The following values are all machine-learning estimates of the named functional's results, rather than calculations or measurements. Some random noise has been added.

According to estimated HSE06, the binding energy (separated minus paired, all defects neutral) for the Pt_i defect next to one F atom in place of a host O atom in Y2O3 (Ia-3) equals about 1.0 eV.
Note on a defect pair in HfSiO4 (I41/amd) with the Sn_Si substitutional defect next to one As atom in place of a host Hf atom: pairing energy (isolated neutral defects minus neutral pair, positive if bound) with estimated HSE06 is about 0.6 eV.
What does estimated HSE06 give for the binding energy (energy released when two neutral defects form a neutral pair) of substitutional H on the O site and the Ni-on-N substitution on neighbouring sites in Si2N2O? 0.8 eV.
What does estimated HSE06 give for the neutral-pair binding energy of O at a site normally held by Mo paired with a single Mo vacancy at nearest-neighbour distance in monolayer MoTe2? 0.9 eV.
Based on estimated HSE06, the pair binding energy (energy of the isolated neutral defects minus that of the neutral pair) for a defect pair in monoclinic ZrO2 with a single Bi atom replacing O next to an interstitial Ni atom is estimated at 2.5 eV.
For reference, the estimated HSE06 binding energy (energy released when two neutral defects form a neutral pair) for monolayer MoSe2 containing one Cl atom in place of a host Se atom and an extra B atom on the monolayer as nearest neighbours is 2.39 eV.
According to estimated HSE06, the pairwise binding energy for the nearest-neighbour pair of Li at a site normally held by Sn and the Li interstitial in litharge-type SnO (remark: all defects neutral) equals 1.37 eV.
Note on SnO (P4/nmm) in which a vacant Sn site has captured an interstitial Mn atom: pairing energy (isolated neutral defects minus neutral pair, positive if bound) with estimated HSE06 is 2.2 eV.
